ML-r2SCAN meta-GGA predicts that a dilute Se solute in Sc in P63/mmc has an enthalpy of dissolution of the solute from its elemental form of -2.01 eV.

an ML model of the study of adsorption in HSE06 (starting from r2SCAN's structures) predicts that the (0 0 1) surface plane of AgIrNi in Pnna, no. 52 has an energy of sulfur adsorption with the Heyd–Scuseria–Ernzerhof (HSE06) functional of -0.28 eV.

ML-r2SCAN meta-GGA predicts that F and Bi on each other's sites in KBiF6 (potassium hexafluorobismuthate) in P42/mcm, no. 132 (charge: 0) has an energy cost of swapping two nearby atoms of 6.53 eV.

ML-r2SCAN meta-GGA predicts that BaGa2O4 (barium gallate) in I-42d, no. 122 has a hole effective mass of 7.1 m₀.

ML-r2SCAN meta-GGA predicts that the neutral point defect Vac_Pt in CaGe2Pt2 in I4/mmm, no. 139 (Pt-rich) has an energy of formation of 0.97 eV.

ML-r2SCAN+rVV10 gives As3Ba8Br4P3 in P21/m, no. 11 a bulk modulus K of 30.2 GPa.

ML-HSE06 hybrid DFT gives BaBi2Cu3 in P-3m1, no. 164 a predicted electronic band gap of 0.00 eV.

ML-r2SCAN+rVV10 with HSE06 band edges predicts that Ag2GeO3 (001)/RbLaSe2 (10-14) has a VBM of Ag2GeO3 relative to RbLaSe2 of -0.34 eV.

ML-r2SCAN+U gives Cr3GaO12Rh2Sr3 in Imma, no. 74 a predicted electronic band gap of 1.31 eV.

ML-r2SCAN meta-GGA gives Cu2GaSr2 in C2/m, no. 12 a plasma energy ħω_p of 2.97 eV.

ML-HSE06 hybrid DFT gives AsCdInS in R3m, no. 160 an optical dielectric constant of 7.87.

ML-r2SCAN meta-GGA predicts that AgO2Pt in P2/m, no. 10 (temperature: 300) has an average LTC at 300 K excluding isotope scattering, from r2SCAN Boltzmann transport calculations of 9.5 W/(m·K).

ML-r2SCAN+rVV10 predicts that Ge10H19NO in P21, no. 4 has a bulk modulus K of 10.2 GPa.

ML-r2SCAN meta-GGA gives AlNdPt4Si3 in P4/nmm, no. 129 a shear modulus μ of 54 GPa.

ML-r2SCAN meta-GGA gives glassy (SiO2)0.684(La2O3)0.184(Ta2O5)0.132 (remark: a learned potential made the glass) a predicted gap with tail states of 4.19 eV.

ML-r2SCAN meta-GGA gives a neutral B vacancy in Hf3Cd2B4 in P-3m1 (B-rich) an energy of formation of 2.73 eV.

ML-r2SCAN meta-GGA gives Ca2H15HfV4 in Pmmn, no. 59 a predicted electronic band gap of 0.00 eV.

ML-r2SCAN meta-GGA predicts that the (0 0 1) surface plane of BCMn2Zr in Cmcm, no. 63 has a surface energy of 2.55 J/m².

ML-r2SCAN meta-GGA predicts that Pt3O4 (platinum(II,IV) oxide) in Pm-3n, no. 223 has a predicted electronic band gap of 0.00 eV.

ML-HSE06 hybrid DFT predicts that Ga12Hg3S17Se3Zn3 in Pm, no. 6 has an optical dielectric constant of 5.90.

ML-r2SCAN with hybrid band edges predicts that amorphous Hf0.8Si0.2O1.71N0.19 on GaN (remark: a learned potential made the glass; this method failed a lab check) has an electron barrier height of 2.01 eV.

ML-r2SCAN+rVV10 gives monolayer α-In2Se3 (tetrahedral In down) supported on W (111) an unrelaxed W_sep of 4.83 J/m².

ML-r2SCAN+U gives HgMn3O7 in P-1, no. 2 a hole effective mass of 5.1 m₀.

ML-r2SCAN+rVV10 gives K7NaSi8H8 in P-1 (remark: without LO-TO splitting) a highest Γ-point phonon frequency of 2036 1/cm.